Estimates, from a fitted model

compound | ML-estimated volume per atom [Å³]
LiMn3O3 (Fddd, orthorhombic): 11.10
SrB2Te4 (P21/c, monoclinic): 27.8
TmRb3SiPt2O9: 15.32
Rb2Ge2O3: 20.9
K6Te2MoSCl3O: 30.5
FeTa3O6: 11.45
KZn2BI2O3: 24.4
PSr0.9Sc0.1F3: 16.64
GaPd5I2: 20.3
LiH5C2Se: 11.68
V3GeB5H11: 7.87
HoAs2: 21.2
Zn0.02Cd0.98S: 24.9
Ba3B7ClO13: 13.10
LiBi6ClO13: 15.73
NH6Si6IO2: 16.81